Estimated by a model fitted to DFT

Calculations on the Al-Lu pair (AlHf–LuHf) in baddeleyite-type hafnium dioxide with ML-predicted hybrid DFT (HSE06) yield an E_bind for neutral pair from neutral constituents (> 0 is attractive) of 1.52 eV.
Calculations on the C-vacancy pair (CO–VAl) in θ-aluminium oxide (C2/m) with ML-hybrid DFT (HSE06) yield an E_bind for (C_O-V_Al)⁻⁴ from C_O⁻¹ + V_Al⁻³ (> 0 is attractive) of -1.45 eV.
With ML-estimated hybrid DFT (HSE06), we obtain for the F-Sb pair (FC–SbSi) in 4H-silicon carbide an E_bind for neutral pair from neutral constituents (> 0 is attractive) of 2.47 eV.